Crystal  Symmetry  Method  Bulk elastic modulus [GPa]
Fe2SiNi3Rh2O11  I41md, No. 109  ML-r2SCAN+U  211